compound & space group & method & result \\
\hline
SrHfZn$_{13}$SiS$_{15}$ & #14 & ML-r²SCAN & effective mass (holes) 1.83 m₀ \\
LaGdO$_3$ & #63 & ML-r²SCAN & effective mass (holes) 2.55 m₀ \\
C2H8Cl5Hg2P & P3 & ML-r2SCAN+rVV10 & effective mass (holes) 2.81 m₀ \\
KRb2UO2F5 & P4/n & ML-r²SCAN & effective mass (holes) 16.7 m₀ \\
CsAgThSe$_3$ & #63 & ML-r2SCAN+rVV10 & effective mass (holes) 1.13 m₀ \\
La3LuO6 & C2/m & ML-r²SCAN & effective mass (holes) 2.92 m₀ \\
BiCr$_3$(YO$_3$)$_4$ & #155 & ML-r2SCAN+U & effective mass (holes) 6.0 m₀ \\
MnZrTaCl$_6$ & #102 & ML-r2SCAN+U & effective mass (holes) 4.1 m₀ \\
(C$_4$H$_8$N$_{10}$)I$_2$·2H$_2$O & #2 & ML-r2SCAN+rVV10 & effective mass (holes) 5.1 m₀ \\
NaHgAlF$_6$ & #62 & ML-r²SCAN & effective mass (holes) 7.4 m₀ \\
Sb$_2$SeO$_2$ & #62 & ML-r2SCAN+rVV10 & effective mass (holes) 0.72 m₀ \\
K$_2$GeSe$_2$S & #36 & ML-r2SCAN, averaged at 300 K, over all directions & average hole effective mass 1.86 m₀ \\
Y$_{15}$Hf$_3$GeAs$_4$RuO$_{50}$ & #7 & ML-r²SCAN & effective mass (holes) 16.4 m₀ \\
RbLuSr$_2$Cl$_8$ & #36 & ML-r2SCAN+U+rVV10 & effective mass (holes) 6.9 m₀ \\
BiMg2InO6 & R3 & ML-r²SCAN & effective mass (holes) 4.6 m₀ \\
Ti2NbO5 & P-1 & ML-r2SCAN+U & effective mass (holes) 5.4 m₀ \\
InAlVF6 & P312 & ML-r2SCAN+U & effective mass (holes) 29.1 m₀ \\
CaMn$_2$As$_2$ & #58 & ML-r²SCAN & effective mass (holes) 0.88 m₀ \\
C$_{11}$H$_9$O$_5$S & #2 & ML-r2SCAN+rVV10 & effective mass (holes) 6.2 m₀ \\
YBePO & P4/nmm & ML-r²SCAN & effective mass (holes) 0.46 m₀ \\
ZnHf(PO4)2 & Pnma & ML-r²SCAN & effective mass (holes) 3.2 m₀ \\
CsS$_2$AtO$_8$ & #12 & ML-r²SCAN & effective mass (holes) 8.7 m₀ \\
HgAl$_2$Cl$_8$ & #15 & ML-r2SCAN+rVV10 & effective mass (holes) 7.3 m₀ \\
LiAuGa$_2$S$_4$ & #82 & ML-r²SCAN & effective mass (holes) 1.23 m₀ \\